Learned estimates of DFT results:

crystal & symmetry & case & functional & remark & (0/1−) thermodynamic transition level above the valence band edge [eV] \\
\hline
SnS & Pnma & Sb on Sn's site & ML-DD-RSH-CAM & further charges may be stable & 1.13 \\
CaGeAsP & Cc, no. 9 & O-for-As substitution & ML-DD-RSH-CAM & further charges may be stable & 0.66 \\
ZnP$_{2}$ & P2$_{1}$/c, no. 14 & Ge-for-P substitution & ML-r²SCAN with HSE06 band edges & further charges may be stable & 0.87 \\
Pr$_{5}$Si$_{2}$O$_{8}$(SeO$_{3}$)$_{3}$F & P$\bar{1}$, no. 2 & N-for-O substitution & ML-r²SCAN with HSE06 band edges & further charges may be stable; 4f levels left out & 1.99 \\
Ta$_{29}$AsN$_{50}$ & Amm2, no. 38 & vanadium-for-Ta substitution & ML-r²SCAN with HSE06 band edges & further charges may be stable & 1.66 \\
La$_{3}$CuSnTe$_{7}$ & P6$_{3}$, no. 173 & Al-for-Sn substitution & ML-r²SCAN+rVV10 with HSE06 band edges & further charges may be stable & 0.03 \\
YZnPO & R-3m & Li on Zn's site & ML-DD-RSH-CAM & further charges may be stable & 0.01 \\
Bi3Ga5O12 & Ia-3d & Pb on Bi's site & ML-r²SCAN with HSE06 band edges & further charges may be stable & 1.16 \\
Sr$_{3}$WN$_{4}$ & Pmn2$_{1}$, no. 31 & Nb-for-W substitution & ML-hybrid DFT (HSE06) & further charges may be stable & 0.74 \\
Y$_{2}$O$_{3}$ & C2/m, no. 12 & N-for-O substitution & ML-DD-RSH-CAM & further charges may be stable & 3.02 \\
Ga4SbAs3 & P-43m & Te on As's site & ML-hybrid DFT (HSE06) & further charges may be stable & 1.18 \\
Y$_{4}$Ti$_{2}$Nb$_{2}$O$_{15}$ & Imm2, no. 44 & Nb-site vacancy & ML-r²SCAN with HSE06 band edges & further charges may be stable & 1.49 \\
K2Ni3S4 & P63/mmc & S vacancy & ML-hybrid DFT (HSE06) & further charges may be stable & 1.77 \\
Ba2LaTaO6 & P21/c & Mg on La's site & ML-r²SCAN with HSE06 band edges & further charges may be stable & 0.99 \\
MgGeN$_{2}$ & Pna2$_{1}$, no. 33 & Mg antisite on the Ge site & ML-hybrid DFT (HSE06) & further charges may be stable & 1.08 \\
CsSb(PO4)2 & P-3 & As on O's site & ML-r²SCAN with HSE06 band edges & further charges may be stable & 3.52 \\
ScOCl & Pmmn, no. 59 & S-for-Cl substitution & ML-r²SCAN+rVV10 with HSE06 band edges & further charges may be stable & 2.76 \\
BeSiO$_{3}$ & Ibam, no. 72 & N-for-O substitution & ML-hybrid DFT (HSE06) & further charges may be stable & 3.40 \\
C4H8N10O6 & P-1 & H on C's site & ML-r²SCAN with HSE06 band edges & further charges may be stable & 2.11 \\
PbGeO$_{3}$ & Cmc2$_{1}$, no. 36 & O self-interstitial & ML-r²SCAN with HSE06 band edges & further charges may be stable & 1.59 \\
InSe & P$\bar{6}$m2, no. 187 & Nb-for-Se substitution & ML-r²SCAN+rVV10 with HSE06 band edges & further charges may be stable & 0.80 \\
NaGa$_{2}$AsSe$_{2}$ & I$\bar{4}$m2, no. 119 & Se-site vacancy & ML-DD-RSH-CAM & further charges may be stable & 1.77 \\
Ca5Ta3O12F & P63/m & O on F's site & ML-r²SCAN with HSE06 band edges & further charges may be stable & 2.26 \\
RuGe & P213 & Ga on Ge's site & ML-r²SCAN with HSE06 band edges & further charges may be stable & 0.00 \\
K$_{3}$TlPu$_{2}$S$_{6}$ & C2/m, no. 12 & K-site vacancy & ML-r²SCAN with HSE06 band edges & further charges may be stable & 0.23 \\
CaAgBS$_{3}$ & P2$_{1}$/m, no. 11 & N-for-S substitution & ML-hybrid DFT (HSE06) & further charges may be stable & 0.23 \\
Hf7ZrO16 & P-1 & Al on Hf's site & ML-r²SCAN with HSE06 band edges & further charges may be stable & 1.04 \\
Sc$_{4}$TiO$_{8}$ & C2/m, no. 12 & Sc antisite on the Ti site & ML-DD-RSH-CAM & further charges may be stable & 1.85 \\
Mg3ZnSe4 & P-43m & Li on Zn's site & ML-r²SCAN+rVV10 with HSE06 band edges & further charges may be stable & 0.88 \\
Sr$_{2}$NiTiO$_{5}$ & P4/mmm, no. 123 & Ni self-interstitial & ML-hybrid DFT (HSE06) & further charges may be stable & 2.73 \\
ordered Zn$_{0.25}$Cd$_{0.75}$Se & P$\bar{4}$3m, no. 215 & Zn antisite on the Se site & ML-hybrid DFT (HSE06) & further charges may be stable & 1.99 \\